These calculated values have been blurred a little, so none is exact

Calculations on the Sr_Hf-Sr_Hf pair in polar orthorhombic HfO2 with approximate HSE06 (remark: the host may rearrange around Sr_Hf–Sr_Hf(+2); the host may rearrange around Sr_Hf(+1)) yield an energy released by the reaction Sr_Hf(+1) + Sr_Hf(+1) → Sr_Hf–Sr_Hf(+2) of -0.03 eV.